Within ML-r²SCAN+rVV10 with HSE06 band edges, Ta vacancy in K2SmTa2P4S15 [I222] (remark: further charges may be stable; 4f levels left out) is found to have a trap level Et − Ev (0/-) of 0.72 eV.
Within ML-r²SCAN with HSE06 band edges, Vac_Ag in Ag₂InBS₄ [I4̄] (remark: further charges may be stable) is found to have a trap level Et − Ev (0/-) of 0.09 eV.
Within ML-r²SCAN with HSE06 band edges, P vacancy in CsCa(P3)3·H2O [P-1] (remark: further charges may be stable) is found to have a trap level Et − Ev (0/-) of 1.49 eV.
N on S's site in AgCd2AlS4 [I-42m] was studied in ML-r²SCAN with HSE06 band edges (remark: further charges may be stable), where its trap level Et − Ev (0/-) equals 0.83 eV.
Within ML-HSE06, Co_Ge in low-temperature Ru₂Ge₃ (remark: further charges may be stable) is found to have a trap level Et − Ev (0/-) of 0.17 eV.
Li on Sr's site in Sr2GaSbO6 [I4/m] was studied in ML-DD-RSH-CAM (remark: further charges may be stable), where its trap level Et − Ev (0/-) equals 1.62 eV.
Within ML-DD-RSH-CAM, Ni_Mg in wurtzite-derived Mg₂PN₃ (remark: further charges may be stable) is found to have a trap level Et − Ev (0/-) of 3.87 eV.
N_S in La₂CuScS₅ [Cmc2₁] was studied in ML-r²SCAN with HSE06 band edges (remark: further charges may be stable), where its trap level Et − Ev (0/-) equals 0.28 eV.
Within ML-HSE06, N_O in SrMn₂TeSO [P2₁] (remark: further charges may be stable) is found to have a trap level Et − Ev (0/-) of 0.67 eV.
Li_Zn in monoclinic zinc tungstate was studied in ML-HSE06 (remark: further charges may be stable), where its trap level Et − Ev (0/-) equals 0.55 eV.
Within ML-r²SCAN+rVV10 with HSE06 band edges, Se_Br in IrTe₆Br₃ [R3̄c] (remark: further charges may be stable) is found to have a trap level Et − Ev (0/-) of 0.49 eV.
P_O in Ca₄Al₂Si₂O₁₁ [C2] was studied in ML-DD-RSH-CAM (remark: further charges may be stable), where its trap level Et − Ev (0/-) equals 4.16 eV.